Approximate values from a learned model for materials that may not exist

| Compound | Functional | Remark | Ideal work of separation [J/m^2] |
|---|---|---|---|
| F-43m GaP(111)B on Pbcn W2C(101) | ML-r²SCAN+rVV10 | this method failed a lab check | 3.49 |
| ruthenium dioxide (101)/scandium monosilicide (111) | ML-r²SCAN+rVV10 | this method failed a lab check | 3.58 |
| PtSb(10-10)/cobalt aluminate (111) | ML-r²SCAN+rVV10 | this method failed a lab check | 1.01 |
| boron suboxide (0001)/orthorhombic strontium zirconate (101) | ML-r²SCAN+rVV10 | this method failed a lab check | 2.36 |
| Zr9S2(110)/zinc phosphide (001) | ML-r²SCAN+rVV10 | this method failed a lab check | 3.16 |
| Im-3m Na(111) on I41/amd Mo2N(100), fit 2 | ML-r²SCAN+rVV10 | this method failed a lab check | 1.14 |
| P63/mmc Nb2GaC(0001) on Fd-3m Si(110), fit 2 | ML-r²SCAN+rVV10 | this method failed a lab check | 4.13 |
| zirconium diboride (10-11)/nickel monoaluminide (110), coincidence cell 2 | ML-r²SCAN+rVV10 | this method failed a lab check | 3.22 |
| C2/c ZnSiO3(100) on Fm-3m CaF2(111) | ML-r²SCAN+rVV10 | this method failed a lab check | 0.75 |
| PdCoO2(01-15)/ruthenium diphosphide (101) | ML-r²SCAN+rVV10 | this method failed a lab check | 2.79 |
| barium fluoride (110)/potassium sulfide (110) | ML-r²SCAN+rVV10 | this method failed a lab check | 0.57 |
| P42/mnm TiO2(110) on P42/mnm MnF2(100) | ML-r²SCAN+rVV10 | this method failed a lab check | 1.06 |
| nickel(111)/Ta2Se3(10-1) | ML-r²SCAN+rVV10 | this method failed a lab check | 1.47 |
| Pa-3 PdAs2(111) on Fm-3m BaS(100) | ML-r²SCAN+rVV10 | this method failed a lab check | 0.90 |
| aluminum(110)/YNiBi(100) | ML-r²SCAN+rVV10 | this method failed a lab check | 2.12 |
| tantalum nitride (11-20) [P-6m2]/trigonal lanthanum oxide (0001) | ML-r²SCAN+rVV10 | this method failed a lab check | 2.35 |
| P-6m2 WC(10-10) on Cmcm ScSi(001) | ML-r²SCAN+rVV10 | this method failed a lab check | 3.22 |
| zirconium digermanide (021)/silver phosphate (100) | ML-r²SCAN+rVV10 | this method failed a lab check | 1.81 |
| gold(100)/Ag3Sn(100), coincidence cell 3 | ML-r²SCAN+rVV10 | this method failed a lab check | 2.20 |
| Ba2ZrS4(001)/HfPtO4(102) [P21] [ferroelectric hafnia (210)] | ML-r²SCAN+rVV10 | this method failed a lab check | 1.40 |
| ZrIr3(111)/La10Si8O3(10-10) | ML-r²SCAN+rVV10 | this method failed a lab check | 3.40 |
| Cc Cu2SiS3(010) on P63/mmc Ru(10-11), fit 3 | ML-r²SCAN+rVV10 | this method failed a lab check | 2.87 |
| yttrium orthovanadate (100)/NdSF(001) | ML-r²SCAN+rVV10 | this method failed a lab check | 0.96 |
| copper diselenide (010)/BaCu4S3(010) | ML-r²SCAN+rVV10 | this method failed a lab check | 0.70 |
| actinium dihydride (111)/zinc oxide (11-20) | ML-r²SCAN+rVV10 | this method failed a lab check | 1.94 |
| tellurium(10-10)/indium arsenide (110) | ML-r²SCAN+rVV10 | this method failed a lab check | 0.44 |
| Fm-3m Ni(110) on Pnma TcP3(100) | ML-r²SCAN+rVV10 | this method failed a lab check | 3.57 |
| Nb3Se4(10-10)/copper zinc germanium sulfide (001) | ML-r²SCAN+rVV10 | this method failed a lab check | 1.12 |
| zinc oxide (11-20)/indium monoselenide (0001) [P63/mmc] | ML-r²SCAN+rVV10 | this method failed a lab check | 0.40 |
| hexagonal copper aluminum oxide (11-20)/HoRh(110) | ML-r²SCAN+rVV10 | this method failed a lab check | 2.16 |
| molybdenum diselenide (0001)/copper niobium selenide (100) | ML-r²SCAN+rVV10 | this method failed a lab check | 0.54 |
| germanium selenide (001)/silicon diselenide (010) | ML-r²SCAN+rVV10 | this method failed a lab check | 0.20 |